These calculated values have been blurred a little, so none is exact

Crystal, System, Theory, Remark, Binding energy of the complex for E_F at the VBM (positive = bound) [eV]
CuAu-type In0.5Ga0.5As, "Zn dopant on a Ga site next to a Ga vacancy defect (Zn_Ga–Vac_Ga), chemically ordered alloy", approximate DFT-HSE06, Zn_Ga–v_Ga(-1) can rearrange into a lower defect; Zn_Ga–v_Ga can rearrange into a lower defect; v_Ga can rearrange into a lower defect, 0.23